Rough figures, taken from calculations and perturbed at random.

As for Si migration by the interstitial mechanism in GaN (P63mc, wurtzite, charge +4) (remark: In r2SCAN another form that isn't compact lies up to 0.1 eV below the one that the barrier counts from), the energy barrier for migration within the (0 0 1) plane with approximate hybrid DFT (HSE06) comes out at 1.80 eV.
The short answer is that the approximate hybrid DFT (HSE06) energy barrier for three-dimensional migration for Sc migration by the vacancy mechanism in GaP (F-43m, zinc-blende, on Ga's site, paired with a vacancy of Ga, charge -3) is about 1.9 eV.
[approximate DFT (r2SCAN)] The energy change on moving the impurity from bulk silicon to the interface for Sn in place of Ge or Si at the interface of Si0.75Ge0.25 on Si(110) (0.6×10¹⁴ per cm²) (remark: the alloy is an ordered stand-in) is about -0.07 eV.
With the approximate r²SCAN (VASP, relaxed, spin orbit: False) functional, the bulk-to-site segregation energy for the Sb-for-Si substitution on the amorphous side of the Ti0.50(Si,Ge)0.50/Si0.5Ge0.5 junction (sample 22, site 2, local environment: 5 Ti, 2 Ge, 1 Si) works out to -0.91 eV.
Question: For cubic ZrB12(111)/orthorhombic RuP2(010) (remark: this method failed a lab check: a barrier's change between two metals on one substrate), what is the n-type SBH in approximate r²SCAN+rVV10 with HSE06 band edges? Answer: 0.43 eV.
For Al on Hf's site next to Mg on Hf's site in monoclinic HfO2 (P21/c), approximate hybrid DFT (HSE06) gives the metastable (2-/3-) level's depth below the conduction band minimum as 4.05 eV.
For the bulk-to-site segregation energy for P substituting for Si in atomic plane 2 of the interface between amorphous Ti0.62(Si,Ge)0.38 and Si0.5Ge0.5 (site 1, coordinated by 2 Ge and 2 Si, sample 1), the approximate HSE06 + SOC value is -0.65 eV.
Method: approximate r²SCAN with HSE06 band edges; property: p-type SBH; structure: the TiPt3/AlN(0001) interface (remark: this method failed its lab check); value: 2.33 eV.
With exchange and correlation described by approximate hybrid DFT (HSE06), the E_bind (energy cost of separating the pair) for Si_Hf^{0} + Y_Hf^{-} -> (Si_Hf–Y_Hf)^{-} for a Si dopant on a Hf site adjacent to an Y dopant on a Hf site in monoclinic hafnium oxide is 0.5 eV.
For Sb for Si in plane 4 (site 1, with 1 Ge and 3 Si as neighbours) at a contact of amorphous Ti0.50(Si,Ge)0.50 on Si0.5Ge0.5, wide sample 6, the ΔSBH for electrons at the approximate r²SCAN (VASP, relaxed, k points: 3, spin orbit: False) level of theory is -0.44 eV.
[approximate HSE06 + SOC] The conduction band offset Ec(AlAs) − Ec(GaAs0.9375Sb0.0625) for the GaAs0.9375Sb0.0625/AlAs interface, coherently strained to (110)-oriented AlAs is about 0.0 eV.
In the case of Cl on S's site next to a vacancy of W in 2H-WS2 (P63/mmc), the E_bind (energy cost of separating the pair) for neutral pair from neutral constituents from approximate hybrid DFT (HSE06) is 2.4 eV.
Property: ΔE_seg (In0.25Ga0.75N bulk → interface); system: the In0.25Ga0.75N/GaN(0001) heterojunction with an interfacial H interstitial (0.95 x 10^14 cm^-2); approximate DFT (r2SCAN) value: about -0.1 eV.
For the Al0.9375Ga0.0625As/AlAs0.25P0.75 interface, coherently strained to (001)-oriented GaAs, the valence band offset Ev(Al0.9375Ga0.0625As) − Ev(AlAs0.25P0.75) at the approximate HSE06 + SOC level of theory is about 0.43 eV.
We report the approximate DFT (r2SCAN) energy of the highest saddle point for an impurity jump for vacancy-mediated W diffusion on the Hf sublattice in hafnium oxide (No. 29, polar orthorhombic, q=-2) as 3.21 eV.
